Machine-learning estimates, not calculations

Formula, Symmetry, Case, Functional, Result
wurtzite aluminum nitride, No. 186, magnesium–lithium defect pair (Mg_Al–Li_i), ML-estimated HSE06, "association energy (neutral pair from neutral constituents, energy released on pairing) 5.73 eV"
hafnium silicate (HfSiO4), No. 141, silver–phosphorus defect pair (Ag_Hf–P_Si), ML-estimated HSE06, "association energy (Ag_Hf′ + P_Si^{•} -> (Ag_Hf–P_Si)^{×}, energy released on pairing) 0.69 eV"
theta-alumina, -, selenium–manganese defect pair (Se_O–Mn_i), ML-estimated HSE06, "association energy (Se_O^{×} + Mn_i^{••} -> (Se_O–Mn_i)^{••}, energy released on pairing) 0.29 eV"
β-gallium oxide, -, yttrium–chlorine defect pair (Y_Ga–Cl_i), estimated HSE06, "association energy (EF at the CBM, energy released on pairing) 0.61 eV"
hexagonal boron nitride, -, bromine–oxygen defect pair (Br_N–O_i), ML-HSE06, "association energy (Br_N^{•} + O_i′′ -> (Br_N–O_i)′, energy released on pairing) 3.8 eV"
diamond cubic silicon, -, chlorine–indium defect pair (Cl_Si–In_Si), ML-predicted HSE06, "association energy (neutral pair from neutral constituents, energy released on pairing) 2.41 eV"
cubic diamond (carbon), -, substitutional boron next to vanadium in an interstitial position, surrogate HSE06, "association energy (B_C′ + vanadium_i^{•} -> (B_C–vanadium_i)^{×}, energy released on pairing) 1.53 eV"
rutile titanium dioxide, -, silicon–nitrogen defect pair (Si_Ti–N_i), estimated HSE06, "association energy (neutral pair from neutral constituents, energy released on pairing) 0.33 eV"
alpha-quartz GeO2, P3121, F on O's site next to Ti on Ge's site, estimated HSE06, "association energy (neutral pair from neutral constituents, energy released on pairing) 0.34 eV"
wurtzite GaN, P63mc, vacancy of Ga next to interstitial Li, ML-predicted HSE06, "association energy (neutral pair from neutral constituents, energy released on pairing) 3.62 eV"
monoclinic hafnium oxide, -, lanthanum–nitrogen defect pair (La_Hf–N_i), surrogate HSE06, "association energy (La_Hf′ + N_i^{••} -> (La_Hf–N_i)^{•}, energy released on pairing) 0.92 eV"
zircon-type ZrSiO4, -, calcium–tellurium defect pair (Ca_Zr–Te_O), surrogate HSE06, "association energy (Ca_Zr^{×} + Te_O^{••} -> (Ca_Zr–Te_O)^{••}, energy released on pairing) 3.35 eV"
bixbyite In2O3, Ia-3, Mn on In's site next to Ta on In's site, ML-estimated HSE06, "association energy (EF at midgap, energy released on pairing) 0.07 eV"
2H-tungsten diselenide, -, antimony–tungsten defect pair (Sb_W–W_Se), ML-HSE06, "association energy (neutral pair from neutral constituents, energy released on pairing) 0.18 eV"
baddeleyite (zirconia), -, indium–tantalum defect pair (In_Zr–Ta_Zr), ML-estimated HSE06, "association energy (EF at the CBM, energy released on pairing) 0.06 eV"
alpha-quartz silica, No. 154, lutetium–selenium defect pair (Lu_Si–Se_O), surrogate HSE06, "association energy (Lu_Si′ + Se_O^{×} -> (Lu_Si–Se_O)′, energy released on pairing) 0.33 eV"